Estimates, from a fitted model

For each compound: ML-estimated shear modulus [gigapascals]; ML-estimated thermal conductivity [W/(m K)]; ML-estimated bulk modulus [GPa]; ML-estimated Debye temperature [K]; ML-estimated highest phonon frequency [meV]
Mg3Sb1.4925La0.3483Bi0.1492Te0.01: 22.6, 1.42, 45.2, 253, 33.6
Al2Bi2PbO7: 30.8, 1.44, 68, 283, 106
CaFeGe2O6: 49.3, 3.68, 108, 447, 106
Pna2_1 Br2Cl: 4.65, 0.90, 7.7, 123, 48.4
P6_3/mmc Si0.22Ge0.78: 54, 23.3, 78, 393, 51.5
F3LiMg: 52, 6.8, 85, 634, 67.1
Zr0.5Ni2Sn2.5: 53, 19.5, 120, 303, 31.2
CrTi2S: 84, 5.7, 151, 489, 53.5